Formula & Symmetry & System & Functional & Remark & Result \\
\hline
VLaO$_{4}$ & I4$_{1}$/amd, No. 141 & Dy$_{\mathrm{La}}$, growth conditions most conducive to defect formation & ML-r2SCAN with HSE06 band edges & further charges may be stable & formation energy with Fermi level in mid gap 0.38 eV \\
Au$_{4}$Ga$_{2}$O$_{9}$ & P-3c1, No. 165 & Ag$_{\mathrm{i}}$ & an ML model of the study of a defect (r2SCAN, against HSE06's band edges) & further charges may be stable & defect's formation energy in mid-gap, under the growth that favours it 2.73 eV \\
MoLuO$_{3}$ & Cmcm, No. 63 & V$_{\mathrm{O}}$, growth conditions most conducive to defect formation & ML-r2SCAN with HSE06 band edges & further charges may be stable & formation energy with Fermi level in mid gap 1.90 eV \\
GaY$_{5}$O$_{11}$ & Cmme, No. 67 & H$_{\mathrm{i}}$, growth conditions most conducive to defect formation & ML-r2SCAN with HSE06 band edges & further charges may be stable & formation energy with Fermi level in mid gap 0.36 eV \\
chalcopyrite InAgTe$_{2}$ & - & In$_{\mathrm{Ag}}$, growth conditions most conducive to defect formation & ML-r2SCAN+rVV10 with HSE06 band edges & further charges may be stable & formation energy with Fermi level in mid gap 0.67 eV \\
Li4MnCr3O8 & C2/m & W on Cr's site & an ML model of the study of a defect (r2SCAN, against HSE06's band edges, with one trapped carrier's self-interaction removed) & further charges may be stable & defect's formation energy in mid-gap, under the growth that favours it 1.35 eV \\
orthorhombic GaAgSe$_{2}$ & - & Se$_{\mathrm{Ga}}$, growth conditions most conducive to defect formation & ML-r2SCAN with HSE06 band edges & further charges may be stable & formation energy with Fermi level in mid gap 1.55 eV \\
MgZn2CdSe4 & C2/m & Cd on Zn's site, in the growth that favours it most & ML-r2SCAN+rVV10 with HSE06 band edges & further charges may be stable & formation energy with Fermi level in mid gap 0.00 eV \\
TaLuO$_{4}$ & P2/c, No. 13 & Ni$_{\mathrm{Ta}}$ & an ML model of the study of a defect (r2SCAN, against HSE06's band edges) & further charges may be stable & defect's formation energy in mid-gap, under the growth that favours it 1.37 eV \\
RhSbAs & P2$_{1}$/c, No. 14 & P$_{\mathrm{i}}$ & an ML model of the study of a defect (r2SCAN+rVV10, against HSE06's band edges) & further charges may be stable & defect's formation energy in mid-gap, under the growth that favours it 3.00 eV \\
GaYO$_{3}$ & Pnma, No. 62 & H$_{\mathrm{i}}$ & an ML model of the study of a defect (r2SCAN, against HSE06's band edges) & further charges may be stable & defect's formation energy in mid-gap, under the growth that favours it 1.26 eV \\
TiBaO$_{3}$ & Amm2, No. 38 & Li$_{\mathrm{i}}$ & an ML model of the study of a defect (r2SCAN, against HSE06's band edges) & further charges may be stable & defect's formation energy in mid-gap, under the growth that favours it 0.11 eV \\